Predictions of a model fitted to DFT for possibly hypothetical materials:

At the ML-r2SCAN+rVV10 level, As4 Be1 Cd3 Ge4 P4 [#4] shows a mean electron effective mass of 0.121 electron masses.
At the ML-r²SCAN level, an isolated P solute atom in body-centered tetragonal In shows a heat of solution from its element of 0.86 eV.
At the ML-r2SCAN+rVV10 with HSE06 band edges level, the molybdenum(100)–1L tin diselenide interface (remark: this method failed a lab check) shows an electron barrier of 0.29 eV.
At the ML-r2SCAN+rVV10 level, Bi1 Te4 V1 [#12] shows a bulk modulus of 29.6 GPa.
According to ML-r²SCAN, Au3 La1 Pd2 [#65] has a bulk modulus of 129 GPa.
According to ML-r²SCAN, an isolated W solute atom in Zr [#194] has a heat of solution from its element of 1.41 eV.
At the ML-HSE06 level, antimony replacing germanium in Ag1 Ge1 In1 Te4 [#82] (remark: further charges may be stable) shows a transition level above valence band (0/-1) of 0.87 eV.
According to ML-HSE06, Ca5 O30 V6 Y9 [#164] has an electronic permittivity of 4.51.
At the ML-r2SCAN+rVV10 with HSE06 band edges level, a lanthanum disilicate (011)/zinc selenide (111)A heterostructure, lattice match 2 shows a valence offset (film less substrate) of -2.38 eV.
At the ML-HSE06 level, the Ba1 F5 La1 (111) surface [#123] (from the bulk band edges) shows an ionization potential of 9.18 eV.
At the ML-r²SCAN level, Ra2Sc2O5 [Ima2] shows an electronic permittivity of 4.07.
At the ML-r2SCAN+rVV10 level, SiYON glass (35.6 at.% Si, 4.8 at.% Y, 22.1 at.% O and 37.5 at.% N) (remark: a learned potential made the glass) shows a density of 3.19 g/cm³.
At the ML-HSE06 level, a missing silicon atom in Hf1 O9 Ra1 Si3 [#188] (remark: further charges may be stable) shows a transition level above valence band (0/-1) of 2.48 eV.
At the ML-r2SCAN+rVV10 level, monolayer MoSSe (S side down) on Al(111) shows a unrelaxed work of separation of 0.47 J/m².
At the ML-HSE06 level, Hf2 N6 Nb1 Sc3 [#12] shows an estimated band gap of 0.00 eV.
At the ML-r²SCAN level, Ni alloyed with Ir (T = 650 K) shows a free energy of segregation to grain boundaries of -0.21 eV.